## BiSb7Te12 (C2/m), (001) surface
ML-r²SCAN+rVV10 results
ionisation energy: 5.11 eV